Estimated by a model fitted to DFT

Compound	Theory	Remark	W_sep [J/m2]
Co2Si(100) on a CaSO4(010) substrate	ML-estimated r2SCAN+rVV10	this method failed a lab check: work of separation	0.7